ML-r2SCAN meta-GGA gives Mn5Ge [Cmmm] a compression modulus of 80 GPa.
ML-r2SCAN meta-GGA predicts that Y4ScN5 [Immm] has a compression modulus of 176 GPa.
ML-DFT (PBEsol) gives NiPt6Al [Fm-3m] a compression modulus of 263 GPa.
ML-r2SCAN meta-GGA gives Sr3In3Co2Ge2Ru [R3m] a compression modulus of 50.5 GPa.
ML-r2SCAN meta-GGA gives Yb2Pa2O7 [Fd-3m] a compression modulus of 160 GPa.
ML-r2SCAN+U predicts that Ba8InFe7F40 [P1] has a compression modulus of 54 GPa.
ML-r2SCAN+U predicts that MgMoF6 [R-3] has a compression modulus of 21.2 GPa.
ML-r2SCAN meta-GGA predicts that SrTeSe3 [Pna21] has a compression modulus of 26.3 GPa.
ML-r2SCAN+U gives Be2Ni3O8 [R-3m] a compression modulus of 187 GPa.
ML-r2SCAN meta-GGA gives MnCr2InFeRu4 [C2/m] a compression modulus of 196 GPa.
ML-r2SCAN meta-GGA gives Nb2CrBC2 [Cmcm] a compression modulus of 273 GPa.
ML-r2SCAN meta-GGA predicts that YTlTe2Se2 [P4/nbm] has a compression modulus of 34.0 GPa.
ML-r2SCAN meta-GGA gives Y3AlS6 [R3] a compression modulus of 79 GPa.
ML-r2SCAN meta-GGA predicts that CdZnTeSe [R3m] has a compression modulus of 50.3 GPa.
ML-r2SCAN meta-GGA predicts that BaCo47Ga16 [Fmm2] has a compression modulus of 159 GPa.
ML-r2SCAN meta-GGA gives Ca5V4O15 [P1] a compression modulus of 80 GPa.
ML-r2SCAN meta-GGA predicts that LaAg2Bi2 [P-31m] has a compression modulus of 58 GPa.
ML-r2SCAN meta-GGA predicts that Sc3RhB2 [Cm] has a compression modulus of 108 GPa.
ML-r2SCAN meta-GGA predicts that Ba3Pd2In9 [Pmmn] has a compression modulus of 45.3 GPa.
ML-r2SCAN meta-GGA predicts that Ti2MnCu2Hg2 [I4/mmm] has a compression modulus of 103 GPa.
ML-r2SCAN meta-GGA gives Sc6MgIn [P4/mmm] a compression modulus of 57 GPa.
ML-r2SCAN meta-GGA predicts that CsLaAu2As2 [P63/mmc] has a compression modulus of 53 GPa.
ML-r2SCAN meta-GGA predicts that NaAgGa2S4 [Imma] has a compression modulus of 55 GPa.
ML-r2SCAN meta-GGA predicts that Ru4Rh7Pt [P-1] has a compression modulus of 305 GPa.
ML-r2SCAN meta-GGA gives NaCd2AlF8 [Cmmm] a compression modulus of 81 GPa.
ML-r2SCAN meta-GGA predicts that TaVNi [Cmcm] has a compression modulus of 224 GPa.
ML-r2SCAN+U+rVV10 gives Mn3Sb2O7Cl [R3m] a compression modulus of 54 GPa.
ML-r2SCAN meta-GGA gives NiGa8 [I4/mmm] a compression modulus of 75 GPa.
ML-r2SCAN+rVV10 gives Ca6SiBi2 [P-62m] a compression modulus of 36.6 GPa.
ML-r2SCAN meta-GGA predicts that SrVAsO6 [P312] has a compression modulus of 117 GPa.
ML-r2SCAN meta-GGA gives InGa7Al24N32 [Cm] a compression modulus of 206 GPa.
ML-r2SCAN meta-GGA gives ErCr3C4 [Cmmm] a compression modulus of 215 GPa.